Values estimated by a neural network for real and hypothetical materials (not simulated directly).

ScH2 on Ge(110) by ML-DFT (r2SCAN) → interface energy 0.65 J/m²
SrLaGaZrO6 (P21/m) by ML-PBE0 → electronic permittivity 4.14
orthorhombic Ru5Si3 (010)/hexagonal Pm (0001) interface by ML-r²SCAN+rVV10 (remark: this method failed a lab check) → work of separation 3.77 J/m²
orthorhombic BiInO3 (100)/hexagonal Ca5P3O12F (10-11) junction by ML-r²SCAN+rVV10 with HSE06 band edges → valence offset (film less substrate) 1.19 eV